Calculated results with some random noise added

Calculations on a complex of Cl at the O position and H at an interstitial site in alpha-Al2O3 with approximate HSE (remark: a lower state of Cl_O–H_i(+3) may be missing) yield a binding energy (positive if they attract) (Cl_O(+1) + H_i(+1) + h⁺ → Cl_O–H_i(+3)) of 0.65 eV.
With approximate HSE, we obtain for N on O's site next to interstitial Li in monoclinic HfO2 in P21/c a binding energy (positive if they attract) (N_O(-1) + Li_i(+1) → N_O–Li_i(0)) of 0.61 eV.
With approximate HSE, we obtain for a complex of N on a lattice site and O at an interstitial site in c-Si a binding energy (positive if they attract) (N_Si(+1) + O_i(0) → N_Si–O_i(+1)) of 0.87 eV.
Calculations on a complex of S at the As position and Si at the Ga position in cubic GaAs with approximate HSE yield a binding energy (positive if they attract) (S_As(+1) + Si_Ga(+1) + e⁻ → S_As–Si_Ga(+1)) of -0.04 eV.
With approximate HSE, we obtain for In on Ga's site next to P on N's site in wurtzite GaN in P63mc a binding energy (positive if they attract) (In_Ga(0) + P_N(+1) + h⁺ → In_Ga–P_N(+2)) of 0.21 eV.
With approximate HSE, we obtain for a complex of Mg at the Hf position and N at the O position in ordered Hf0.5Zr0.5O2 in #7 (alloy with ordered site occupancy) (remark: the host may rearrange around Mg_Hf–N_O(0)) a transition level below conduction band (+2/0) of 3.01 eV.
With approximate HSE, we obtain for Sc on Zr's site next to Ta on Zr's site in monoclinic ZrO2 in P21/c a binding energy (positive if they attract) (Fermi level at the conduction band's bottom) of 0 eV.
Calculations on a vacancy of O next to interstitial H in hexagonal La2O3 in P-3m1 with approximate HSE (remark: the atom fills the vacancy) yield a transition level above valence band (+3/+1) of 2.66 eV.
Calculations on Al on Ga's site next to Al on Ga's site in β-Ga2O3 in C2/m with approximate HSE yield a binding energy (positive if they attract) (Fermi level at mid-gap) of 0.29 eV.
Calculations on Be migration by the interstitial mechanism in Y2O3 in Ia-3 (bixbyite, charge +2) with approximate HSE yield a migration barrier (in all three dimensions) of 2.26 eV.
With approximate HSE, we obtain for Co_i migration in CaF2 in #225 (fluorite-type, doubly positive, unpaired electrons: 3) (remark: By the program's test, r2SCAN's top is a crossing of two electronic states, and not a smooth saddle) a migration barrier (in all three dimensions) of 2.51 eV.
Calculations on a complex of Sn at the In position and an In vacancy defect in zinc-blende InP with approximate HSE (remark: Sn_In–v_In(+1) can rearrange into a lower defect; Sn_In–v_In(0) can rearrange into a lower defect; Sn_In–v_In can rearrange into a lower defect) yield a transition level above valence band (+1/0) of -0.03 eV.
With approximate HSE, we obtain for a complex of Re at the W position and H at an interstitial site in 2H-WSe2 (remark: the donor level of Re_W is probably too deep) a binding energy (positive if they attract) (between neutral defects) of 0.83 eV.
With approximate HSE, we obtain for Mg_i migration in SnO2 in #136 (rutile, doubly positive) a migration barrier (along [0 0 1]) of 0.33 eV.
Calculations on a complex of F at the O position and an O vacancy defect in quartz (SiO2) in #154 with approximate HSE yield a transition level above valence band (0/-1) of 4.86 eV.
Calculations on a complex of Mo at the W position and a S vacancy defect in tungstenite (WS2) in #194 with approximate HSE yield a binding energy (positive if they attract) (Mo_W(0) + v_S(-1) → Mo_W–v_S(-1)) of 0.28 eV.
With approximate r²SCAN, we obtain for Cu_i migration in Si2N2O in #36 (orthorhombic, singly positive) a migration barrier (along [0 0 1]) of 0.45 eV.
With approximate r²SCAN, we obtain for Hf_i migration in ZnTe in #216 (zinc-blende, singly positive, unpaired electrons: 3) (remark: The search reached its limit of time before it had tried every likely hop, so a lower path is likelier than usual; If the spin changes on the way, to 1 unpaired electrons, the barrier in r2SCAN could be as low as 0.99 eV) a migration barrier (in all three dimensions) of 1.47 eV.
Calculations on diffusion of the Ta_Ag-Vac_Ag complex in Ag in #225 (fcc) with approximate r²SCAN (remark: The lowest form has the vacancy as far from the guest as the definition allows, so they may repel, and be kept together only by the definition) yield a migration barrier (in all three dimensions) of 1.19 eV.
Calculations on Mg_i migration in ZnSe in #216 (zinc-blende, doubly positive) with approximate r²SCAN yield a migration barrier (in all three dimensions) of 0.84 eV.
With approximate HSE, we obtain for Ni_i migration in BN in #216 (zinc-blende, doubly positive, unpaired electrons: 2) a migration barrier (in all three dimensions) of 1.82 eV.
Calculations on a complex of Mg at the Si position and a C vacancy defect in 4H-SiC with approximate HSE yield a binding energy (positive if they attract) (Mg_Si(-2) + v_C(+1) → Mg_Si–v_C(-1)) of 2.86 eV.
Calculations on a complex of As on a lattice site and B on a lattice site in diamond-cubic Ge in #227 with approximate HSE yield a binding energy (positive if they attract) (As_Ge(+1) + B_Ge(-1) → As_Ge–B_Ge(0)) of 0.58 eV.
With approximate HSE, we obtain for the O–vacancy pair in diamond (C) a binding energy (positive if they attract) (O_C(0) + v_C(0) → O_C–v_C(0)) of 5.92 eV.